Surrogate-model predictions

HfO2(101) (tetragonal zirconia type) covered by NiAl(110) by surrogate r²SCAN+rVV10 (remark: this method failed a lab check: a work of adhesion's change between two substrates) → work of separation 0.95 J/m²
P63/mmc Ti2AlN(10-10) on R-3m RbHoO2(0001) by surrogate r²SCAN+rVV10 (remark: this method failed a lab check: work of separation) → work of separation 0.47 J/m²
Nb3Al2C(110)/BeTe(110) by surrogate r²SCAN+rVV10 (remark: this method failed a lab check: work of separation) → work of separation 1.55 J/m²
Ru(10-10)/Pt2Si3(10-10) by surrogate r²SCAN+rVV10 → work of separation 3.87 J/m²
Sb(0001)/NdSF(001) by surrogate r²SCAN+rVV10 (remark: this method failed a lab check: work of separation) → work of separation 0.32 J/m²
Ti3AlC(100)/cubic CdSe(100) by surrogate r²SCAN+rVV10 (remark: this method failed a lab check: work of separation) → work of separation 2.27 J/m²
Cc Ga2Se3(010) on Pm-3m Na3OCl(110) by surrogate r²SCAN+rVV10 → work of separation 0.82 J/m²
Fm-3m Rh(110) on Fm-3m Pt(110) by surrogate r²SCAN+rVV10 → work of separation 5.72 J/m²
Pnma Cr3C2(001) on I-4 ZnAl2Se4(100) by surrogate r²SCAN+rVV10 (remark: this method failed a lab check: work of separation) → work of separation 1.59 J/m²
Zr5Si3(10-10)/YSi(001) by surrogate r²SCAN+rVV10 → work of separation 2.65 J/m²
Im-3m K(110) on Fd-3m ZrW2(110) by surrogate r²SCAN+rVV10 → work of separation 1.13 J/m²
Ir2P(111)/NaYS2(0001) by surrogate r²SCAN+rVV10 (remark: this method failed a lab check: work of separation) → work of separation 0.87 J/m²
ZrSi(010)/wurtzite CuI(10-10) by surrogate r²SCAN+rVV10 (remark: this method failed a lab check: work of separation) → work of separation 0.84 J/m²
BeS(110)/RbTmO2(10-14) by surrogate r²SCAN+rVV10 → work of separation 0.67 J/m²
Mo2N(101)/CaHBr(001) by surrogate r²SCAN+rVV10 (remark: this method failed a lab check: work of separation) → work of separation 0.5 J/m²
SrMg(110)/Ni3Sn4(20-1) by surrogate r²SCAN+rVV10 → work of separation 1.89 J/m²
CaHBr(001)/CuGaO2(01-12) by surrogate r²SCAN+rVV10 → work of separation 0.29 J/m²
Tc(10-11)/CoSi(110) by surrogate r²SCAN+rVV10 → work of separation 4.39 J/m²
Ti(0001)/Li3P(0001) by surrogate r²SCAN+rVV10 (remark: this method failed a lab check: work of separation) → work of separation 1.57 J/m²
Au(100)/KPrS2(10-14) by surrogate r²SCAN+rVV10 (remark: this method failed a lab check: work of separation) → work of separation 0.9 J/m²
Ag(110)/MgTiO3(10-14) by surrogate r²SCAN+rVV10 (remark: this method failed a lab check: work of separation) → work of separation 0.76 J/m²
Cr3C(010)/Ti3O(0001) by surrogate r²SCAN+rVV10 → work of separation 5.8 J/m²
Zn2SnO4(010) [spinel (110)]/RbTmS2(10-14) by surrogate r²SCAN+rVV10 → work of separation 1.43 J/m²
FeRh(110)/NbP(001) by surrogate r²SCAN+rVV10 → work of separation 4 J/m²
Mo2GaC(0001)/Ir(100) by surrogate r²SCAN+rVV10 → work of separation 6.61 J/m²
Zr2Ni(110)/InSb(110) by surrogate r²SCAN+rVV10 (remark: this method failed a lab check: work of separation) → work of separation 2.36 J/m²
MnF2(100)/trigonal SiO2(10-11) by surrogate r²SCAN+rVV10 → work of separation 1.76 J/m²
Cu(111)/Ni3P(100) by surrogate r²SCAN+rVV10 → work of separation 3.15 J/m²
Fm-3m Ir(111) on C2/c Pd5B2(100) by surrogate r²SCAN+rVV10 → work of separation 3.89 J/m²
Ta4N5(001)/TaC(100) by surrogate r²SCAN+rVV10 → work of separation 2.34 J/m²
Pd(001) on Y2SiO5(001) (X2 oxyorthosilicate structure) by surrogate r²SCAN+rVV10 (remark: this method failed a lab check: a work of adhesion's change between two substrates) → work of separation 1.12 J/m²
TiC(100)/Cu2ZnSiS4(010) by surrogate r²SCAN+rVV10 (remark: this method failed a lab check: work of separation) → work of separation 0.79 J/m²